Task: estimate the ML-r2SCAN+rVV10 result for melt-quenched amorphous Te-S-Ge-Si (15 at.% S, 7 at.% Ge and 6 at.% Si, balance Te) (remark: a learned potential made the glass).
Answer: Young's modulus of elasticity 18.3 GPa

Q: What does ML-r²SCAN give for SrHf4Pa3As3O24 (space group R-3)?
A: The estimated E$_g$ is 3.21 eV.

Task: estimate the ML model of a learned potential result for amorphous Si50Sc46Ta4 oxynitride with 10% N.
Answer: mass density ρ$_m$ 3.28 g/cm³

Q: What does ML-r²SCAN give for Hf2TiFe (space group Imm2)?
A: The ħω_p is 3.35 eV.

Q: What does ML-r²SCAN give for a (10-14)-oriented Er<sub>7</sub>FeI<sub>12</sub> surface (space group R-3) (remark: 4f levels left out)?
A: The IP is 3.95 eV.

Q: What does ML-r2SCAN+rVV10 give for Co$_3$NpPuNa$_2$SeS$_5$ (space group P$\bar{1}$)?
A: The hole effective mass is 3.20 m_0.

Q: What does ML-r²SCAN give for NbFe$_3$Sr$_3$Ge$_2$O$_{14}$ (space group P321)?
A: The bulk modulus K is 92 GPa.

Q: What does ML-r2SCAN+rVV10 give for rhombohedral IrF$_3$(10$\bar{1}$4)/tetragonal Ba$_2$ZrO$_4$(001) (remark: this method failed a lab check)?
A: The work per unit area to separate the interface into two free surfaces is 2.13 J m-2.

Q: What does ML-r²SCAN give for AlPd$_2$La$_2$ (space group Fdd2) (remark: without LO-TO splitting)?
A: The highest optical phonon frequency at Γ is 242 cm⁻¹.

Q: What does ML-r2SCAN with HSE06 band edges give for Mo on V's site in BaV2TeO8 (space group P21/c) (remark: further charges may be stable)?
A: The charge-state transition level (0/−) referenced to the VBM is 3.37 eV.

Task: estimate the ML-r²SCAN result for ordered Ba$_{0.5}$Ca$_{0.5}$Au$_2$Al (space group P$\bar{6}$m2).
Answer: ħω_p 5.14 eV

Task: estimate the ML-r²SCAN result for Dy$_3$LiSi$_2$O$_8$F$_2$ (space group C2/c) (remark: without LO-TO splitting).
Answer: highest optical phonon frequency at Γ 1023 cm⁻¹